Estimates for ideal, clean interfaces

compound  theory  remark  work of separation [J/m²]
Pm-3m ScAl3(110) on Fm-3m Au(100)  ML-r2SCAN+rVV10  -  3.32
NbRuSb(100) (F-43m) covered by Ti3AlC(110) (Pm-3m)  ML-r2SCAN+rVV10  this method failed a lab check: work of separation  3.43
PbZrO3(001) (Pbam) covered by Fe3O4(100) (Fd-3m)  ML-r2SCAN+rVV10  this method failed a lab check: work of separation  1.99
RbNdO2(0001) (R-3m) covered by WSi2(001) (I4/mmm)  ML-r2SCAN+rVV10  this method failed a lab check: work of separation  0.42
CaTi2O4(001) (Cmcm) covered by VN(100) (Fm-3m)  ML-r2SCAN+rVV10  -  1.97
Y3Ge5(001) (Fdd2) covered by Ni3S2(10-11) (R32)  ML-r2SCAN+rVV10  -  1.78
ScAlN2(010) (Pmc21) [wurtzite (10-10)] covered by BaS(100) (Fm-3m)  ML-r2SCAN+rVV10  -  0.87
Ni2B(101) (I4/mcm) covered by VNi3(112) (I4/mmm)  ML-r2SCAN+rVV10  -  4.59
PdSb2(110) (Pa-3) covered by PdCu3(110) (Pm-3m)  ML-r2SCAN+rVV10  -  3.01
CuPN2(110) (I-42d) covered by Be(0001) (P63/mmc)  ML-r2SCAN+rVV10  this method failed a lab check: work of separation  3.07
ZnS(110) (F-43m) covered by Al(111) (Fm-3m)  ML-r2SCAN+rVV10  this method failed a lab check: work of separation  0.53
Ca4As2O(001) (I4/mmm) covered by LaCuO2(11-20) (R-3m)  ML-r2SCAN+rVV10  -  0.92
Fm-3m YB12(110) on Im-3m V(110)  ML-r2SCAN+rVV10  -  5.99
CaO(100) (Fm-3m) covered by Nb3Te(100) (Pm-3n)  ML-r2SCAN+rVV10  this method failed a lab check: work of separation  1.22
Nb3Te4(10-10) (P63/m) covered by LuRh2(110) (Fd-3m)  ML-r2SCAN+rVV10  -  2.42
Na(110)–CaWO4(112) interface  ML-r2SCAN+rVV10  this method failed a lab check: a work of adhesion's change between two substrates  0.65
RbLaS2(10-14) (R-3m) covered by TiSi(001) (Pnma)  ML-r2SCAN+rVV10  this method failed a lab check: work of separation  0.82
P-421c Pd4Se(100) on Pm-3m TiIr3(100)  ML-r2SCAN+rVV10  -  5.21
Er(0001) (P63/mmc) covered by Ti2O3(11-20) (R-3c)  ML-r2SCAN+rVV10  -  2.82
Cmcm AgCuS(001) on Fm-3m Xe(111)  ML-r2SCAN+rVV10  -  0.18
CaCd2Sb2(01-11) (P-3m1) covered by PtCoO2(0001) (R-3m)  ML-r2SCAN+rVV10  this method failed a lab check: work of separation  3.13
Ba2ZnN2(101) (I4/mmm) covered by CaS(100) (Fm-3m)  ML-r2SCAN+rVV10  -  0.49
Pmmn Ag3Sn(100) on Pm-3m Ca3PN(110)  ML-r2SCAN+rVV10  this method failed a lab check: work of separation  1.07
YP(100) (Fm-3m) covered by Zr3Al3C5(0001) (P63/mmc)  ML-r2SCAN+rVV10  -  1.58
SnS(100) (Pnma) covered by B6O(10-11) (R-3m)  ML-r2SCAN+rVV10  -  1.63
Pt2B(0001) (P63/mmc) covered by TaN(10-10) (P-6m2)  ML-r2SCAN+rVV10  -  2.05
AgAlO2(11-20) (P63/mmc) covered by TaNi3(001) (Pmmn)  ML-r2SCAN+rVV10  this method failed a lab check: work of separation  1.83
Pm-3m MgAg(111) on Im-3m Na(111)  ML-r2SCAN+rVV10  -  1.2
CuI(10-10) (P63mc) covered by Mo3Ga(111) (Pm-3n)  ML-r2SCAN+rVV10  this method failed a lab check: work of separation  2.08
MgAu(110) (Pm-3m) covered by LaCuO3(01-12) (R-3c)  ML-r2SCAN+rVV10  -  4.02
P63/mmc Ti(0001) on F-43m InP(100)  ML-r2SCAN+rVV10  this method failed a lab check: work of separation  3.5
CdS(11-20) (P63mc) covered by YB2(10-11) (P6/mmm)  ML-r2SCAN+rVV10  this method failed a lab check: work of separation  1.79